Formula; Symmetry; Method; E_f [eV atom⁻¹]
Ti2SrRaO6; No. 164; ML-r2SCAN+rVV10; -3.4
Bi3O2SeSI; No. 26; ML-r2SCAN+rVV10; -0.9
K3TaInPoAuSe5; P-1; ML-DFT (r2SCAN); -0.9
WSn2Cd4Fr4O11; No. 46; ML-DFT (r2SCAN); -1.6
AuSbS4; No. 11; ML-r2SCAN+rVV10; -0.1
Ag2Li; No. 227; ML-DFT (r2SCAN); -0.1
Al3Ca; No. 194; ML-DFT (r2SCAN); -0.2
Ca4Ir2Pd; No. 12; ML-r2SCAN+rVV10; -0.4
LaScO2; No. 97; ML-DFT (r2SCAN); -3.1
Hg5Ag18Na12Br40; No. 63; ML-rev-vdW-DF2; -0.7
Li2Sn9P12O40; No. 2; ML-DFT (r2SCAN); -2.1
Zn4SSe3; I-42m; ML-r2SCAN+rVV10; -0.9
Sn2In12Sb7P9; No. 38; ML-r2SCAN+rVV10; -0.2
In6Mg5As; No. 71; ML-DFT (r2SCAN); -0.1
FeSnCsF6; No. 74; ML-r2SCAN+U; -2.7
HfZnN2; No. 33; ML-r2SCAN+rVV10; -1.2